Task: estimate the ML-r2SCAN+rVV10 result for the (2 1 0) surface plane of cubic copper vanadium telluride (No. 215) (from the bulk band edges).
Answer: ionization energy 4.6 eV